## ZrNH in R-3m
ML-r2SCANh results
estimated minimum direct band gap: 2.68 eV

## tetragonal Ba2AlO4 in I4/mmm
ML-r²SCAN results
interband ε2 at 0.5 eV: 9.7

## Bi3MnAlS7 in P63
ML-r²SCAN results
mh* along c: 2.47 m_e

## orthorhombic CsCrO3 in Pnma, (010) facet, from the bulk band edges
ML-r2SCAN+U results
electron affinity χ: 2.86 eV

## BaCu2(BO3)2 in I-42m
ML-r²SCAN results
frequency of the uppermost LO branch as q → 0: 1384 cm⁻¹

## trigonal Li2BaSiO4 in P3121
ML-r²SCAN results
total infrared intensity: 4636 km/mol

## tetragonal Rh4PdPt4 in I4/mmm
ML-r²SCAN results
interband ε2 at 0.5 eV: 175

## monoclinic LaI2Br in C2/m
ML-r2SCAN+rVV10 shifted to the HSE06 gap results
RI at 589 nm: 2.08